# Approximate values from a learned model (not first-principles results)

Formula & Space group & System & Functional & Remark & Result \\
\hline
BeCa$_2$(CO$_3$)$_2$F$_2$ & No. 63 & O vacancy, in the growth regime where the defect forms most readily & ML-r²SCAN with HSE06 band edges & further charges may be stable & E$_{form}$ (E$_F$ at midgap) 2.19 eV \\
CaBi6P4O20 & P-1 & Ca on Bi's site, in the growth that favours it most & ML-r²SCAN with HSE06 band edges & further charges may be stable & E$_{form}$ (E$_F$ at midgap) -0.21 eV \\
GeSe$_2$ & No. 14 & interstitial H & an ML model of the study of a defect (r²SCAN+rVV10, against HSE06's band edges, with one trapped carrier's self-interaction removed) & further charges may be stable & defect formation enthalpy at mid-gap E$_F$ under the growth conditions most favourable to the defect 1.40 eV \\
Sb2Te3 & C2/m & C on Te's site, in the growth that favours it most & ML-r²SCAN+rVV10 with HSE06 band edges & further charges may be stable & E$_{form}$ (E$_F$ at midgap) 3.38 eV \\
Ca$_3$WO$_6$ & No. 148 & As substituting for O, in the growth regime where the defect forms most readily & ML-r²SCAN with HSE06 band edges & further charges may be stable & E$_{form}$ (E$_F$ at midgap) 2.81 eV \\
Tl$_2$Ag$_2$TiS$_4$ & No. 121 & Cl substituting for S, in the growth regime where the defect forms most readily & ML-r²SCAN with HSE06 band edges & further charges may be stable & E$_{form}$ (E$_F$ at midgap) 1.02 eV \\
YBO$_2$Te & No. 36 & Mg substituting for Y, in the growth regime where the defect forms most readily & ML-r²SCAN with HSE06 band edges & further charges may be stable & E$_{form}$ (E$_F$ at midgap) 1.09 eV \\
Mg2InSbN4 & Pmn21 & interstitial H, in the growth that favours it most & ML-r²SCAN with HSE06 band edges & further charges may be stable & E$_{form}$ (E$_F$ at midgap) 0.33 eV \\